README: all listed values are machine-learned estimates of what the stated method would give and should not be cited as calculations or measurements. Some random noise has been added.

The relaxed work of separation (impurity left on the energetically preferred surface) for a layer of Sb(0001) on a substrate of TaSi2(10-11) with 1.90 ML of O sandwiched between them (remark: this method has passed no lab check, and failed one on pairs that react), according to ML-r2SCAN+rVV10, is 0.5 J m⁻².
The film-substrate work of separation (including relaxation, with the impurity remaining on the surface where it is more stable) that ML-r2SCAN+rVV10 assigns to Y(0001) in contact with YF3(010) across an interface containing 5.4e14 B atoms per square centimetre (remark: this method failed a lab check: a work of adhesion's change between two substrates) is 1.1 J m⁻².
The ML-r²SCAN value of the interfacial work of separation (both surfaces relaxed, impurity retained by the one that binds it more strongly) for a layer of In(101) on a substrate of ZrSi2(001) with B impurities at 5.5e14 cm⁻² sandwiched between them (remark: not checked against measurements) is about 0.73 J m⁻².
Applied to Ti-ended Ti3SiC2(0001) covered first with 1.2e15 atoms/cm² of H and then with Rh(111) (remark: not checked against measurements), ML-r²SCAN gives the relaxed work of separation (impurity left on the energetically preferred surface) as 2.5 J m⁻².
Turning to CoAl(110) on WSi-ended W5Si3(110) with an amount of Cl equivalent to 0.46 ML where the two meet (remark: not checked against measurements), the ML-r²SCAN film-substrate work of separation (including relaxation, with the impurity remaining on the surface where it is more stable) amounts to about 0.2 J m⁻².
ML-r²SCAN puts the separation energy per unit area (after relaxation, impurity kept on the side that minimizes the energy) for W(110) in contact with TaN-ended Ta2N(10-11) across an interface containing 9.2e14 atoms/cm² of Si (remark: not checked against measurements) at 2.8 J m⁻².
For reference, the ML-r²SCAN relaxed interfacial work of separation for the TiN(001)/C49-structured TiSi2(001) boundary decorated with 1.1e15 H atoms per square centimetre (remark: not checked against measurements) is about 0.4 J m⁻².
We report the ML-r2SCAN+rVV10 work of separation after relaxation for baddeleyite-structured HfO2(-111) covered first with a sheet density of 8.0e14 P atoms per cm² and then with Nb(110) (remark: this method failed a lab check: a work of adhesion's change between two substrates) as 0.89 J m⁻².
For Ru(0001) in contact with YVO4(100) across an interface containing F impurities at 1.3e15 cm⁻² (remark: this method failed a lab check: a work of adhesion's change between two substrates), the ML-r2SCAN+rVV10 work of separation (relaxed, with the impurity staying on whichever surface gives the lower energy) is 0.3 J m⁻².
As for a film of Zn(0001) on W-ended WC(0001) with 7.8 F atoms per square nanometre at the interface (remark: not checked against measurements), the relaxed separation work with ML-r²SCAN comes out at 0.3 J m⁻².
For a system consisting of Os(0001) on B-ended ScB2(0001) with 11.7 atoms of F per square nanometre between them (remark: not checked against measurements), the ML-r²SCAN relaxed separation energy per unit area is about 0.4 J m⁻².
With the ML-r²SCAN functional, the interfacial work of separation for W(110) on NbO(110) with 6.0 atoms of B per square nanometre between them (remark: not checked against measurements) works out to about 3.7 J m⁻².
Based on ML-r²SCAN, the impurity-modified work of separation for the interface between Sn(100) and ZnWO4(010) containing 12.0 atoms of O per square nanometre (remark: not checked against measurements) is estimated at 0.1 J m⁻².
If ML-r²SCAN is used for the Cu(001)-on-baddeleyite-structured HfO2(-111) interface carrying B at a coverage of 2/3 ML (remark: not checked against measurements), the resulting relaxed work of adhesion is 0.91 J m⁻².
